Surrogate-model predictions

HfO₂ (P2₁/c, monoclinic), manganese diffusing interstitially, monoclinic, q=+1; ML-predicted r2SCAN; migration barrier 2.99 eV